Estimates for ideal, clean interfaces

body-centered cubic W(111)/β-Co(100) stack | ML-r²SCAN+rVV10 | W_sep: 5.03 J m⁻²